Surrogate-model predictions

Formula & Functional & Remark & Work of separation [J/m²] \\
\hline
I4/mcm W$_{2}$B(001)/Fm$\bar{3}$m Ag(100) & ML-estimated r2SCAN+rVV10 & - & 3.41 \\
Cmmm Nb$_{5}$B$_{6}$(010)/I4$_{1}$/amd ScVO$_{4}$(100) & ML-estimated r2SCAN+rVV10 & this method failed a lab check: work of separation & 2.56 \\
P63/mmc C(0001) on I4/mcm Ta2Si(211) & ML-estimated r2SCAN+rVV10 & - & 0.47 \\
P-6m2 LiPd(0001) on Fd-3m Si(100) & ML-estimated r2SCAN+rVV10 & this method failed a lab check: work of separation & 2.8 \\
B-terminated Ta$_{2}$B(001) covered by Fe(110) & ML-estimated r2SCAN+rVV10 & this method has passed no lab check, and failed one on pairs that react & 4.94 \\
P2$_{1}$/c Pt$_{5}$Se$_{4}$(001)/P$\bar{6}$2m Pd$_{2}$Si(10$\bar{1}$0) & ML-estimated r2SCAN+rVV10 & - & 2.03 \\
P4/mmm CoPt(001)/Pnma GeSe(100) & ML-estimated r2SCAN+rVV10 & this method failed a lab check: work of separation & 2.54 \\
Cmcm LaRh(010)/Fm$\bar{3}$m KF(100) & ML-estimated r2SCAN+rVV10 & this method failed a lab check: work of separation & 0.32 \\
P6$_{3}$/mmc ZrNi$_{3}$(10$\bar{1}$0)/P6$_{3}$mc ZnO(10$\bar{1}$0) & ML-estimated r2SCAN+rVV10 & this method failed a lab check: work of separation & 2.9 \\
ZrN(001) covered by Mg(0001) & ML-estimated r2SCAN+rVV10 & this method has passed no lab check, and failed one on pairs that react & 1.29 \\
P63/mcm Mn5Ge3(10-10) on P6/mmm YSi2(10-10) & ML-estimated r2SCAN+rVV10 & - & 2.12 \\
P6$_{3}$mc Ru$_{7}$B$_{3}$(10$\bar{1}$0)/P4/mmm NbIr(101) & ML-estimated r2SCAN+rVV10 & - & 4.95 \\
Pm$\bar{3}$m CoAl(100)/P6$_{3}$/mmc Hf(10$\bar{1}$1) & ML-estimated r2SCAN+rVV10 & - & 5.93 \\
Fm-3m AcH2(111) on I-42d CdSnP2(110) & ML-estimated r2SCAN+rVV10 & this method failed a lab check: work of separation & 1.48 \\
F-43m CdTe(110) on P63/mmc WSe2(0001) & ML-estimated r2SCAN+rVV10 & - & 0.21 \\
P$\bar{4}$m2 InGaSb$_{2}$(112) [zincblende (110)]/P4$_{2}$/mnm MnO$_{2}$(110) & ML-estimated r2SCAN+rVV10 & - & 1.49 \\
Sr-terminated SrSnO$_{3}$(010) covered by TiN(001) & ML-estimated r2SCAN+rVV10 & this method failed a lab check: a work of adhesion's change between two substrates & 1.17 \\
Pbcn W$_{2}$C(101)/Pnma PtSi(100) & ML-estimated r2SCAN+rVV10 & - & 4.22 \\
Pnnm Zr$_{2}$Se(100)/P4/mmm FePt(100) & ML-estimated r2SCAN+rVV10 & - & 3.39 \\
Fm$\bar{3}$m CsF(100)/Fm$\bar{3}$m LiH(100) & ML-estimated r2SCAN+rVV10 & - & 0.28 \\
Fm$\bar{3}$m Al(100)/Cmcm ScGe(001) & ML-estimated r2SCAN+rVV10 & - & 1.73 \\
Im$\bar{3}$m Ta(111)/Fm$\bar{3}$m Co$_{2}$FeAl(100) & ML-estimated r2SCAN+rVV10 & - & 4.83 \\
Pnma CaZrO3(001) on Pm-3m KHgF3(110) & ML-estimated r2SCAN+rVV10 & - & 1.68 \\
P21/m TiS3(10-1) on Fm-3m K2Te(110) & ML-estimated r2SCAN+rVV10 & - & 0.38 \\